Estimates, from a fitted model

For each compound: ML-estimated bandgap [eV]; ML-estimated enthalpy of formation [eV/atom]; ML-estimated elastic modulus E [GPa]; ML-estimated melting point [K]; ML-estimated zero-frequency dielectric constant
In4Ag2Te7 | 0.84, -0.34, 37.1, 1000, 11.9
NiP0.94Ge0.06Se3 | 1.30, -0.29, 49.6, 1000, 11.2
PbZr2H2O6 | 3.82, -2.5, 119, 1400, 41.7
Lu0.84Dy1.16O3 | 5.41, -3.9, 191, 2600, 14.8
Cs3Sb1.6Hf0.4I6Cl3 | 2.00, -1.3, 17.5, 900, 13.2
iron germanium sulfide | 1.01, -0.52, 82, 1300, 14.1
As0.03P1.97RuO7 | 1.80, -2.0, 89, 1100, 7.5
RbDyMgTe3 | 2.07, -1.4, 33.4, 1400, 11.4
SmTl2InSe4 | 1.47, -1.0, 45.0, 1200, 28.4
Cs2Sb0.4As0.6 | 0.63, -0.59, 15.9, 850, 11.9
Rb3TmBr6 | 5.35, -2.1, 16.9, 1000, 6.2
Li2Y2GeS6 | 3.11, -1.7, 68, 1300, 12.4
Cd0.59Mg0.41S | 3.35, -1.1, 49.3, 1500, 7.9
Er2Ta2Tc2O15 | 2.40, -2.6, 100, 1500, 15.7
Mg6InGa3Sb8 | 0.86, -0.30, 52, 920, 18.2
MgP2Ge | 2.08, -0.41, 87, 1300, 10.8
BaSrGa4O8 | 4.73, -2.6, 108, 1900, 11.2
LiGa2AgS3.8Se0.2 | 3.04, -0.9, 59, 1200, 8.1
Ag3.98Sn3.02Hg6S16 | 1.61, -0.32, 43.2, 920, 17.6
VCd2O4 (space group I4/mmm) | 1.56, -1.9, 125, 1600, 21.0
Ag3Ge4K3S11 | 2.61, -0.68, 30.7, 860, 9.1
RbCeCdS3 (space group Cmcm) | 2.63, -1.7, 41.7, 1500, 10.4
Cu1.85Zn0.6468Fe0.0132Cd0.44SnS4.1 | 1.42, -0.56, 71, 1200, 11.1
YCu0.99Ag0.01Se2 (space group C2/m) | 1.78, -1.4, 70, 1500, 14.4